crystal	space group	system	functional	remark	result
BeGeSb₂	I4̄2d	-	ML-r²SCAN+rVV10	-	average LTC at 300 K excluding isotope scattering, from r2SCAN Boltzmann transport calculations 42 W/mK
amorphous N56Ge21Si17B6 oxide	-	-	ML-r²SCAN+rVV10	a learned potential made the glass	modulus of elasticity 45.4 GPa
amorphous Si73Mo27 oxynitride with 44% N	-	-	ML-r2SCAN meta-GGA	a learned potential made the glass	low-frequency dielectric constant 9.1
Ag2BiPb2I6Cl3	Pmm2	at 300 K	ML-r²SCAN+rVV10	-	lattice thermal conductivity κl in the absence of isotopic disorder 0.36 W/mK
junction between GaSb and AlSb₀.₃₁₂₅As₀.₆₈₇₅ (substrate: In₀.₃₇₅Al₀.₆₂₅As(001))	-	-	ML-HSE06 + spin-orbit coupling	this method failed a lab check	conduction-band edge of AlAs₀.₆₈₇₅Sb₀.₃₁₂₅ above that of GaSb -0.14 eV
amorphous Sb₁₆Ge₅Se₆₂S₁₇	-	-	an ML model of a learned potential	-	ρ_mass 4.28 g/cm^3
CaMgSi (calcium magnesium silicide)	Pnma	Li substitutional on Ca	ML-r²SCAN with HSE06 band edges	further charges may be stable	(0/-1) thermodynamic transition level above the valence band edge 0.00 eV
CoCd₈	I4/mmm	(301) surface plane	ML-RPBE	-	RPBE ΔE_ads(*S) -0.78 eV
Pnma Ca2Si(100) on Fm-3m NaCl(100)	-	-	ML-r²SCAN+rVV10 with HSE06 band edges	-	valence-band edge of Ca₂Si above that of NaCl 5.38 eV
Mg₂HfZr	P2₁/m	(101̄) surface plane	ML-r2SCAN meta-GGA	-	surface energy per unit area 1.10 J/m2
Na₃AlH₆ (sodium aluminum hexahydride)	R3̄	-	ML-r2SCAN meta-GGA	-	compression modulus 31.7 GPa
Ti₃NiAl₂O	Fd3̄m	-	ML-r2SCAN meta-GGA	-	compression modulus 171 GPa
amorphous SiO₂/HfO₂ gate stack with 50% Ga–50% Sn oxide dipole layer	-	-	ML-r2SCAN meta-GGA	a learned potential made the glass; this method failed a lab check; the HfO2 is largely crystalline	threshold voltage shift 0.045 V
Pcca BiGaO₃(010) on a P6/mmm YSi₂(112̄0) substrate	-	-	ML-r²SCAN+rVV10	this method failed a lab check	interfacial work of separation 0.76 J/m2
junction between In₀.₁₂₅Ga₀.₈₇₅As₀.₀₆₂₅Sb₀.₉₃₇₅ and Ga₀.₉₃₇₅In₀.₀₆₂₅Sb (substrate: GaSb(001))	-	-	ML-HSE06 + spin-orbit coupling	this method failed a lab check	conduction-band edge of In₀.₀₆₂₅Ga₀.₉₃₇₅Sb above that of In₀.₁₂₅Ga₀.₈₇₅As₀.₀₆₂₅Sb₀.₉₃₇₅ 0.09 eV
two-layer PuOCl₂ slab	-	-	ML-r²SCAN+rVV10	this method failed a lab check	work of adhesion 0.247 J/m2
lanthanum in aluminum at 700 K	-	-	ML-r2SCAN meta-GGA	-	ΔG_seg at grain boundaries -1.80 eV
Rb₂FeO₂	P2₁/c	-	ML-r2SCAN meta-GGA	-	ion-clamped dielectric constant 3.35
Mn2Ni3GeF12	I41md	-	ML-r²SCAN+U	-	conduction-band effective mass 4.1 m_0
Ga₃SbP₂	P4̄m2	(116) surface plane	ML-r²SCAN+rVV10	-	E_vac − E_VBM 5.10 eV
junction between InP₀.₄₃₇₅As₀.₅₆₂₅ and Al₀.₆₂₅Ga₀.₃₇₅As₀.₀₆₂₅Sb₀.₉₃₇₅ (substrate: InP(001))	-	-	ML-HSE06 + spin-orbit coupling	this method failed a lab check	conduction-band edge of Al₀.₆₂₅Ga₀.₃₇₅As₀.₀₆₂₅Sb₀.₉₃₇₅ above that of InAs₀.₅₆₂₅P₀.₄₃₇₅ 0.88 eV
AuSr on amorphous Al2O3 with 4.5 O/nm² between them	-	-	ML-r2SCAN meta-GGA	a learned potential made the glass	work of adhesion Wad for rigid separation 2.40 J/m2
Ba₂SeAu₃	Pnma	(102) surface plane	ML-r²SCAN+rVV10	-	electron work function 2.93 eV
Cd₃Al₂F₁₂	Ia3̄d	-	ML-r²SCAN+rVV10	-	compression modulus 96 GPa
F4̄3m ScPtSb(110) on a P6₃/mmc Ru(101̄0) substrate	-	-	ML-r²SCAN+rVV10	this method failed a lab check	interfacial work of separation 3.44 J/m2
Nb3Te on O-terminated diamond(111)	-	-	ML-r²SCAN with HSE06 band edges	this method failed a lab check	Schottky barrier to the conduction band 3.62 eV
P6₃mc BeO(112̄0) with a Pm3̄m LaB₆(111) overlayer	-	-	ML-r²SCAN+rVV10 with HSE06 band edges	this method failed a lab check	Schottky barrier to the conduction band 4.66 eV
amorphous Si₂₈S₇₂	-	-	ML-r²SCAN+rVV10	a learned potential made the glass	modulus of elasticity 11.3 GPa
YP₇	P2₁/c	P vacancy	ML-HSE06 hybrid DFT	further charges may be stable	(0/-1) thermodynamic transition level above the valence band edge 0.96 eV
amorphous Ti37P54Ta9	-	-	ML-r2SCAN meta-GGA	a learned potential made the glass	mass density ρm 5.45 g/cm^3
Cu₃Au(111)/GeO₂(100) (rutile type)	-	-	ML-r²SCAN+rVV10	this method failed a lab check	interfacial work of separation 0.64 J/m2
Mn₁₃Al₂	P1̄	(011) surface plane	ML-r2SCAN meta-GGA	-	electron work function 3.88 eV